According to ML-r2SCAN, Sc6MgIn (P4/mmm) has an Im ε_inter at ħω = 5 eV of 6.05.
According to ML-r2SCAN, HfZnSi2 (No. 55) has an Im ε_inter at ħω = 5 eV of 13.2.
According to ML-r2SCAN, Ca7Zn4Pd2Pt (No. 1) has an Im ε_inter at ħω = 5 eV of 3.58.
At the ML-r2SCAN level, CaAu4BiAs2 (P4/mmm) shows an Im ε_inter at ħω = 5 eV of 5.94.
At the ML-r2SCAN level, TiAg7 (No. 139) shows an Im ε_inter at ħω = 5 eV of 4.55.
According to ML-r2SCAN, Ni4Sc5In (No. 123) has an Im ε_inter at ħω = 5 eV of 10.3.
At the ML-r2SCAN level, CsTi9B12Sb6 (No. 162) shows an Im ε_inter at ħω = 5 eV of 9.1.
According to ML-r2SCAN, MgTa4Ru5Rh5S (No. 166) has an Im ε_inter at ħω = 5 eV of 13.9.